Task: estimate the ML-r2SCAN+rVV10 result for I-42d CdSiAs2(110) on Pna21 BeSiN2(010) (remark: this method failed a lab check).
Answer: work of separation 1.17 J/m²

Q: What does ML-r2SCAN+rVV10 give for tetragonal Sn(100) deposited on tetragonal ZrO2(100), coincidence cell 4 (remark: this method failed a lab check)?
A: The work of separation is 0.68 J/m².

Q: What does ML-r2SCAN+rVV10 give for cubic LiZnN(110) deposited on orthorhombic CaCl2(010) (remark: this method failed a lab check)?
A: The work of separation is 0.71 J/m².

Task: estimate the ML-r2SCAN+rVV10 result for orthorhombic ScAlN2(110) [wurtzite (10-10)] deposited on hexagonal BN(0001) (remark: this method failed a lab check).
Answer: work of separation 0.50 J/m²

Task: estimate the ML-r2SCAN+rVV10 result for cubic Pd(100) deposited on cubic LaSn3(100) (remark: this method failed a lab check).
Answer: work of separation 3.60 J/m²

Task: estimate the ML-r2SCAN+rVV10 result for orthorhombic TiB(210) deposited on hexagonal WSe2(0001) (remark: this method failed a lab check).
Answer: work of separation 0.79 J/m²

Q: What does ML-r2SCAN+rVV10 give for Imm2 Cu2SnTe3(010) on R-3m MgAl2Se4(0001) (remark: this method failed a lab check)?
A: The work of separation is 0.18 J/m².

Task: estimate the ML-r2SCAN+rVV10 result for monoclinic ZnAs2(100) deposited on monoclinic PbTi3O7(001) (remark: this method failed a lab check).
Answer: work of separation 0.66 J/m²

Task: estimate the ML-r2SCAN+rVV10 result for cubic KTaO3(110) deposited on orthorhombic DyCl3(001) (remark: this method failed a lab check).
Answer: work of separation 0.65 J/m²

Q: What does ML-r2SCAN+rVV10 give for tetragonal Ba2SnO4(001) deposited on cubic GaP(111)B (remark: this method failed a lab check)?
A: The work of separation is 1.07 J/m².

Task: estimate the ML-r2SCAN+rVV10 result for I4/mmm In(110) on Fdd2 Y3Ge5(011) (remark: this method failed a lab check).
Answer: work of separation 1.26 J/m²

Task: estimate the ML-r2SCAN+rVV10 result for cubic Mo(110) deposited on cubic ScF3(110), coincidence cell 2 (remark: this method failed a lab check).
Answer: work of separation 1.02 J/m²

Q: What does ML-r2SCAN+rVV10 give for hexagonal PtSb(10-10) deposited on cubic YMg(110) (remark: this method failed a lab check)?
A: The work of separation is 2.51 J/m².

Q: What does ML-r2SCAN+rVV10 give for P63/mmc V2AlC(10-10) on I41/amd ScPO4(100) (remark: this method failed a lab check)?
A: The work of separation is 0.67 J/m².

Q: What does ML-r2SCAN+rVV10 give for R-3m MgAl2Se4(0001) on Pm-3m BaSnO3(100), fit 2 (remark: this method failed a lab check)?
A: The work of separation is 0.40 J/m².

Q: What does ML-r2SCAN+rVV10 give for cubic Li2S(110) deposited on hexagonal AlN(11-20) (remark: this method failed a lab check)?
A: The work of separation is 1.01 J/m².